CoAl(110) on top of pseudobrookite-type Ta$_3$N$_5$(011)
functional: ML-r2SCAN+rVV10
remark: this method failed a lab check
ideal work of separation: 1.76 J/m2

CuZn(110) on Ta2C(0001) (anti-CdI2 structure)
functional: ML-r2SCAN+rVV10
remark: this method failed a lab check
ideal work of separation: 4.19 J/m2

Pd(001) on top of rutile-type IrO$_2$(110)
functional: ML-r2SCAN+rVV10
remark: this method failed a lab check
ideal work of separation: 2.32 J/m2

Os(0001) on ZrO2(001) (tetragonal zirconia structure)
functional: ML-r2SCAN+rVV10
remark: this method failed a lab check
ideal work of separation: 1.55 J/m2

NiAl(110) on WO3(001) (monoclinic tungsten trioxide structure)
functional: ML-r2SCAN+rVV10
remark: this method failed a lab check
ideal work of separation: 0.94 J/m2

Sn(100) on top of N-terminated ε-Fe2N-type Ta$_2$N(11$\bar{2}$1)
functional: ML-r2SCAN+rVV10
remark: this method failed a lab check
ideal work of separation: 1.21 J/m2

Pt(111) on top of trigonal boria-type B$_2$O$_3$(01$\bar{1}$1)
functional: ML-r2SCAN+rVV10
remark: this method failed a lab check
ideal work of separation: 0.41 J/m2

Re(0001) on top of Si-terminated X1 oxyorthosilicate-type La$_2$SiO$_5$(010)
functional: ML-r2SCAN+rVV10
remark: this method failed a lab check
ideal work of separation: 1.15 J/m2

Fe(110) on top of rock salt-type VC(001)
functional: ML-r2SCAN+rVV10
remark: this method failed a lab check
ideal work of separation: 3.55 J/m2

Mo(110) on top of C40-type VSi$_2$(11$\bar{2}$1)
functional: ML-r2SCAN+rVV10
remark: this method failed a lab check
ideal work of separation: 4.57 J/m2

Na(110) on top of rock salt-type NaCl(110)
functional: ML-r2SCAN+rVV10
remark: this method failed a lab check
ideal work of separation: 0.30 J/m2

AgMg(110) on top of scheelite-type LiYF$_4$(112)
functional: ML-r2SCAN+rVV10
remark: this method failed a lab check
ideal work of separation: 0.56 J/m2

Pb(111) on top of wurtzite-type ZnO(11$\bar{2}$0)
functional: ML-r2SCAN+rVV10
remark: this method failed a lab check
ideal work of separation: 0.71 J/m2

Sr(111) on CaO(110) (rock salt structure)
functional: ML-r2SCAN+rVV10
remark: this method failed a lab check
ideal work of separation: 1.26 J/m2

Pt$_3$Sn(111) on top of molybdenum disilicide-type WSi$_2$(110)
functional: ML-r2SCAN+rVV10
remark: this method failed a lab check
ideal work of separation: 3.58 J/m2

Os(0001) on top of ruthenium diboride-type OsB$_2$(110)
functional: ML-r2SCAN+rVV10
remark: this method failed a lab check
ideal work of separation: 4.71 J/m2

Nb(110) on TaN(10−10) (tungsten carbide structure)
functional: ML-r2SCAN+rVV10
remark: this method failed a lab check
ideal work of separation: 3.82 J/m2

CoAl(110) on N-ended TaN(0001) (tungsten carbide structure)
functional: ML-r2SCAN+rVV10
remark: this method failed a lab check
ideal work of separation: 4.05 J/m2

Zn(0001) on top of rock salt-type HfC(001)
functional: ML-r2SCAN+rVV10
remark: this method failed a lab check
ideal work of separation: 1.65 J/m2

Rh(111) on top of TiSi$_2$(001) (C54 type)
functional: ML-r2SCAN+rVV10
remark: this method failed a lab check
ideal work of separation: 5.18 J/m2

Cd(0001) on top of rhombohedral perovskite-type LaAlO$_3$(11$\bar{2}$0)
functional: ML-r2SCAN+rVV10
remark: this method failed a lab check
ideal work of separation: 0.63 J/m2

Ir(001) on top of ζ-Fe2N-type Mo$_2$C(111)
functional: ML-r2SCAN+rVV10
remark: this method failed a lab check
ideal work of separation: 4.78 J/m2

Ir(001) on top of Ti-terminated Mn5Si3-type Ti$_5$Si$_3$(10$\bar{1}$1)
functional: ML-r2SCAN+rVV10
remark: this method failed a lab check
ideal work of separation: 5.68 J/m2

Bi(0001) on HfSi2(101) (C49 structure)
functional: ML-r2SCAN+rVV10
remark: this method failed a lab check
ideal work of separation: 0.80 J/m2